{"formula": "La4In5Rh5", "sg": "R-3m, No. 166", "xc": "ML-DFT (r2SCAN)", "modulus of elasticity in shear [GPa]": 27.5}